ML-r²SCAN predicts that the (110) surface plane of Hf-Pt compound Hf5Pt3 (P4/mmm, no. 123) has an OH adsorption energy (r2SCAN) of -2.41 eV.

ML-r²SCAN gives the lanthanum silver carbide La2AgC2 (C2/c, no. 15) a G of 20.5 GPa.

an ML model of a dielectric-dependent hybrid+SOC gives the BiScO3/AgNbO3 heterojunction on a (001) SrHfO3 substrate (remark: this method failed a lab check) an electron barrier from BiScO3 into AgNbO3 of -1.07 eV.

ML-r²SCAN predicts that the Mn-Al-Ni-Ir compound Mn3Al2Ni2Ir3 (I4/mmm, no. 139) (remark: without LO-TO splitting) has a top zone-centre optical mode of 341 1/cm.

ML-HSE06+SOC gives the Si/Si0.1875Ge0.75Sn0.0625 heterojunction on a (001) Si substrate (remark: this method failed a lab check) a hole barrier from Si into Si0.1875Ge0.75Sn0.0625 of -0.99 eV.

an ML model of a dielectric-dependent hybrid+SOC predicts that the PbTi0.5Sn0.5O3/KTaO3 heterojunction on a (001) PbHf0.25Sn0.75O3 substrate (remark: this method failed a lab check) has an electron barrier from PbSn0.5Ti0.5O3 into KTaO3 of -0.33 eV.

ML-r2SCAN+rVV10 with HSE06 band edges gives Zr on In's site in InP (P63mc) (in the growth that favours it most) (remark: further charges may be stable) an E_form (EF at midgap) of 1.80 eV.

ML-r²SCAN gives RbLaZrHg2SbO8 (P-1, no. 2) (for T = 300 K) a lattice contribution to thermal conductivity in the isotopically pure limit of 2.07 W m⁻¹ K⁻¹.